Surrogate-model predictions

Task: estimate the ML-r2SCAN+rVV10 result for an Ag2BaSnSe4 (001)/ferroelectric orthorhombic HfO2 (100) junction.
Answer: work per unit area to separate the interface into two free surfaces 0.7 J/m^2

Task: estimate the ML-r2SCAN+rVV10 result for Ir (001) on a LaPO4 (010) substrate (remark: this method failed a lab check: a work of adhesion's change between two substrates).
Answer: reversible work per unit area to separate the interface into two free surfaces 0.9 J/m^2

Task: estimate the ML-r2SCAN+rVV10 result for a LuMg (110)/Zr5Te4 (110) junction.
Answer: work per unit area to separate the interface into two free surfaces 1.6 J/m^2

Task: estimate the ML-r2SCAN+rVV10 result for an InGaAs2 (001) [zincblende (100)]/BaZrO3 (100) junction.
Answer: work per unit area to separate the interface into two free surfaces 1.3 J/m^2

Task: estimate the ML-r2SCAN+rVV10 result for a DyH2 (110)/B6P (10-11) junction (remark: this method failed a lab check: work of separation).
Answer: work per unit area to separate the interface into two free surfaces 2.4 J/m^2

Task: estimate the ML-r2SCAN+rVV10 result for P4/mmm FePt(001) on Pnma NiGe(011).
Answer: work per unit area to separate the interface into two free surfaces 3.1 J/m^2

Q: What does ML-r2SCAN+rVV10 give for an IrP3 (100)/tetragonal BaTiO3 (100) junction?
A: The work per unit area to separate the interface into two free surfaces is 1.1 J/m^2.

Task: estimate the ML-r2SCAN+rVV10 result for a PdCoO2 (01-15)/AuSn (10-10) junction.
Answer: work per unit area to separate the interface into two free surfaces 2 J/m^2

Task: estimate the ML-r2SCAN+rVV10 result for a Nb2Se9 (001)/cubic CdS (100) junction.
Answer: work per unit area to separate the interface into two free surfaces 0.3 J/m^2

Q: What does ML-r2SCAN+rVV10 give for Sn (100) on a NiGe (210) substrate (remark: this method has passed no lab check, and failed one on pairs that react)?
A: The reversible work per unit area to separate the interface into two free surfaces is 1.8 J/m^2.

Task: estimate the ML-r2SCAN+rVV10 result for NiAl(110) on LaInO3(100) (orthorhombic perovskite structure) (remark: this method failed a lab check: a work of adhesion's change between two substrates).
Answer: reversible work per unit area to separate the interface into two free surfaces 1.7 J/m^2

Task: estimate the ML-r2SCAN+rVV10 result for a HoHg (110)/Co2MnSi (211) junction.
Answer: work per unit area to separate the interface into two free surfaces 2.8 J/m^2

Q: What does ML-r2SCAN+rVV10 give for TiN (001) on a GaN (10−10) substrate (remark: this method failed its lab check)?
A: The reversible work per unit area to separate the interface into two free surfaces is 1.2 J/m^2.

Task: estimate the ML-r2SCAN+rVV10 result for P63/mmc GaSe(0001) on I4/m Ga2Te5(101).
Answer: work per unit area to separate the interface into two free surfaces 0.2 J/m^2

Q: What does ML-r2SCAN+rVV10 give for an AlB2-type YSi2 (10-11)/Zr (10-10) junction?
A: The work per unit area to separate the interface into two free surfaces is 3.2 J/m^2.

Q: What does ML-r2SCAN+rVV10 give for a monoclinic MoO2 (10-1)/SrCl2 (111) junction (remark: this method failed a lab check: work of separation)?
A: The work per unit area to separate the interface into two free surfaces is 0.5 J/m^2.

Task: estimate the ML-r2SCAN+rVV10 result for a V3Ge (111)/Nb4O5 (201) junction.
Answer: work per unit area to separate the interface into two free surfaces 3.1 J/m^2

Task: estimate the ML-r2SCAN+rVV10 result for a Pa (110)/CuNbO3 (021) junction (remark: this method failed a lab check: work of separation).
Answer: work per unit area to separate the interface into two free surfaces 3.5 J/m^2

Q: What does ML-r2SCAN+rVV10 give for C2/m Nb6C5(11-1) on P-3m1 MgO2H2(0001) (remark: this method failed a lab check: work of separation)?
A: The work per unit area to separate the interface into two free surfaces is 1 J/m^2.

Q: What does ML-r2SCAN+rVV10 give for Sb (0001) on a Ta-terminated tungsten carbide-structured TaN (10−11) substrate (remark: this method has passed no lab check, and failed one on pairs that react)?
A: The reversible work per unit area to separate the interface into two free surfaces is 2.6 J/m^2.

Task: estimate the ML-r2SCAN+rVV10 result for Im-3m Mo(100) on Pm-3m TiRu(111).
Answer: work per unit area to separate the interface into two free surfaces 4.9 J/m^2

Task: estimate the ML-r2SCAN+rVV10 result for an Ir (110)/cubic GeTe (100) junction (remark: this method failed a lab check: work of separation).
Answer: work per unit area to separate the interface into two free surfaces 3 J/m^2

Task: estimate the ML-r2SCAN+rVV10 result for Im-3m Mo(111) on P63/mmc WSe2(0001) (remark: this method failed a lab check: work of separation).
Answer: work per unit area to separate the interface into two free surfaces 1.1 J/m^2

Q: What does ML-r2SCAN+rVV10 give for P3221 SiO2(10-10) on Pnnm FeP2(010)?
A: The work per unit area to separate the interface into two free surfaces is 2.3 J/m^2.

Task: estimate the ML-r2SCAN+rVV10 result for an Y2C (10-14)/TaSi2 (10-10) junction.
Answer: work per unit area to separate the interface into two free surfaces 2.8 J/m^2

Task: estimate the ML-r2SCAN+rVV10 result for a CsAuCl3 (001)/Cs2ZrCl6 (100) junction.
Answer: work per unit area to separate the interface into two free surfaces 0.5 J/m^2

Q: What does ML-r2SCAN+rVV10 give for a W5Si3 (100)/YNi2 (100) junction?
A: The work per unit area to separate the interface into two free surfaces is 3.3 J/m^2.

Task: estimate the ML-r2SCAN+rVV10 result for a MnPt (001)/NaRhO2 (10-14) junction (remark: this method failed a lab check: work of separation).
Answer: work per unit area to separate the interface into two free surfaces 2.8 J/m^2

Task: estimate the ML-r2SCAN+rVV10 result for a V3Sb (110)/cubic HfO2 (110) junction (remark: this method failed a lab check: work of separation).
Answer: work per unit area to separate the interface into two free surfaces 3 J/m^2

Task: estimate the ML-r2SCAN+rVV10 result for P42/mnm TiO2(101) on P42/nmc HfO2(001).
Answer: work per unit area to separate the interface into two free surfaces 1.9 J/m^2

Q: What does ML-r2SCAN+rVV10 give for Na (110) on an YVO4 (110) substrate (remark: this method failed a lab check: a work of adhesion's change between two substrates)?
A: The reversible work per unit area to separate the interface into two free surfaces is 0.7 J/m^2.

Task: estimate the ML-r2SCAN+rVV10 result for Cmcm Fe3Al2Si4(010) on C2/m TaSb2(001).
Answer: work per unit area to separate the interface into two free surfaces 3.6 J/m^2